Surrogate-model predictions.

GaNbO4 (Cmcm) was studied in ML-r²SCAN, where its optical dielectric constant equals 3.84.
BaPrMgRuO6 (I-4) was studied in ML-r²SCAN, where its electron effective mass m* equals 2.30 m₀.
the NaCl(100) [Fm-3m]/CdS(11-20) [P63mc] heterojunction was studied in ML-r2SCAN+rVV10 with HSE06 band edges, where its valence band discontinuity ΔEv (positive if higher in the film) equals -1.79 eV.
the 6H-SiC(0001)–HfIr3 interface was studied in ML-r2SCAN with HSE06 band edges (remark: this method failed a lab check), where its ΦBn equals 1.18 eV.
Within ML-r2SCAN and r2SCAN+rVV10, Na4CeY3Se8 (R-3m) is found to have an optical dielectric constant of 5.11.
the CaO(100) [Fm-3m]/WS2(0001) [P63/mmc] heterojunction was studied in ML-r2SCAN+rVV10 with HSE06 band edges, where its valence band discontinuity ΔEv (positive if higher in the film) equals -0.09 eV.
Neutral V_{Sr} in SrSbO3 (P21/m) (Sr-rich limit) was studied in ML-r2SCAN+U, where its E_f equals 7.13 eV.
CaSrY4Cu2O10 (Pmc21) was studied in ML-r²SCAN, where its electron effective mass m* equals 15.9 m₀.
Y7B24RuO48 (R-3) was studied in ML-r²SCAN, where its shear modulus equals 35.3 GPa.
Within ML-GW (G0W0@r2SCAN), YHO (P-6m2) is found to have a predicted energy gap of 4.60 eV.
NaV8S10 (Pmm2) was studied in ML-r²SCAN, where its shear modulus equals 49 GPa.
Within ML-r2SCAN with HSE06 band edges, Ga on As's site in Ga27As26N (P1) (in the growth that favours it most) (remark: further charges may be stable) is found to have a defect formation enthalpy with the Fermi energy at midgap of 1.49 eV.
Mn in W at 550 K was studied in ML-r²SCAN, where its Gibbs energy of GB segregation equals -0.66 eV.
Within ML-r²SCAN, a-Co69Si5B26 (at.%) (remark: a learned potential made the glass) is found to have a ΔEf of -0.03 eV per atom.
Within ML-r²SCAN, FeBi2S4 (Pba2) is found to have an electron effective mass m* of 0.90 m₀.
The (001) surface plane of Ti5Pt2Rh8 (Pmmm) was studied in ML-r²SCAN, where its hydrogen adsorption energy calculated with the r²SCAN functional equals -0.77 eV.
The (112) surface plane of Na3Be2MgN3 (Cmcm) was studied in ML-r²SCAN, where its specific surface energy equals 0.79 J m⁻².
Within ML-r2SCAN+U, NaTi3(PtO4)6 (R3) is found to have a B0 of 89 GPa.
ScAg2Sn (P3m1) was studied in ML-r²SCAN, where its predicted energy gap equals 0.00 eV.
CoKVSe3 (P21/m) was studied in ML-r²SCAN, where its predicted energy gap equals 0.06 eV.
Within ML-r²SCAN, Cu2US2(PS4)2 (C2/m) (remark: without LO-TO splitting) is found to have a highest-frequency Γ mode without LO–TO splitting of 616 cm-1.
Zr3TiSn4Se12 (Pm) was studied in ML-HSE06 (remark: without LO-TO splitting), where its highest-frequency Γ mode without LO–TO splitting equals 283 cm-1.
The (131) surface plane of Sr2Au2Bi (Cmmm) was studied in ML-r2SCAN+rVV10, where its work function Φ equals 3.15 eV.
Within an ML model of the study of a defect (r2SCAN, against HSE06's band edges, with one trapped carrier's self-interaction removed), Ga_{Ge} in magnesium orthogermanate (Pnma) (remark: further charges may be stable) is found to have an E_form (mid-gap Fermi level, growth conditions favoring the defect) of 1.04 eV.